This document contains no calculations or measurements, only machine-learned estimates of what each named method would give. Some random noise has been added.

Q: What is the surrogate r2SCAN interface segregation energy (referenced to the dopant inside the semiconductor, negative if the best interface site attracts it) for As occupying one Si site at an interface site in the ZrGe2/SiGe(001) stack (remark: an idealized interface)? A: -0.7 eV.
For the work of separation (relaxed, with the impurity staying on whichever surface gives the lower energy) for an overlayer of NiAl(110) on rhenium diboride-type ReB2(11-20) with 6.7e14 Cl atoms per square centimetre at the buried interface (remark: this method has passed no lab check, and failed one on pairs that react), the surrogate r2SCAN+rVV10 value is 0.6 J/m2.
For AlN containing Ga at a site normally held by Al and Mn at a site normally held by Al as nearest neighbours, we find the surrogate HSE06 pair binding strength (energy by which the neutral pair lies below its separate neutral constituents) to be 1.0 eV.
The table lists the surrogate HSE06 pairing energy (isolated neutral defects minus neutral pair, positive if bound) for the O_i defect and a single Ag interstitial side by side in Ge as about 0.4 eV.
